Formula; Space group; Theory; Reflectance at a wavelength of 633 nm [%]
VCuGe3; Cmcm; ML-r2SCAN meta-GGA; 57.4
Pd3Zr2Ge; P6_3/mmc, #194; ML-r2SCAN meta-GGA; 57.4
AlCuPdCa; R3m, #160; ML-r2SCAN meta-GGA; 71.1
Zn2Ca4Hf3; C2/m, #12; ML-r2SCAN meta-GGA; 56.6
Ta6Co5Pd; Immm; ML-r2SCAN meta-GGA; 53.0
Ir2RuGe3; Cmmm, #65; ML-r2SCAN meta-GGA; 48.3
RhAlZn4; C2/m; ML-r2SCAN meta-GGA; 57.0
Sn6RhTi2; C2/m, #12; ML-r2SCAN meta-GGA; 56.8
Sc6Rh5Pd; Immm; ML-r2SCAN meta-GGA; 56.2
CaMg5Si3; Cmcm; ML-r2SCAN meta-GGA; 53.1
Sc6Al3GaAs2Au4; P4/mmm, #123; ML-r2SCAN meta-GGA; 51.4
La16Te12Pd7Au3; C2/m, #12; ML-r2SCAN meta-GGA; 28.8
Sn6Ga5; C2/m, #12; ML-r2SCAN meta-GGA; 81.1
SnMgSb; Cm, #8; ML-r2SCAN+rVV10; 39.7
PdZn8Zr3Mg3Sr9; Pm, #6; ML-r2SCAN meta-GGA; 58.6
ZnPd4Sc2La; R-3m, #166; ML-r2SCAN meta-GGA; 60.5
CrW6V; Cmmm, #65; ML-r2SCAN meta-GGA; 57.8
In4Cu3AgSc2; P-4m2, #115; ML-r2SCAN meta-GGA; 55.4
CuSbS; Pnma; ML-r2SCAN meta-GGA; 40.0
Bi4Pd4La3; Immm, #71; ML-r2SCAN meta-GGA; 46.9
Al4NiBa; Cmcm, #63; ML-r2SCAN meta-GGA; 60.4
Hf2NbSiW; I4/mmm; ML-r2SCAN meta-GGA; 54.8
Nb3Ti13; P2_1/c, #14; ML-r2SCAN meta-GGA; 57.3
La2Pd9Zn; Cmmm; ML-r2SCAN meta-GGA; 58.2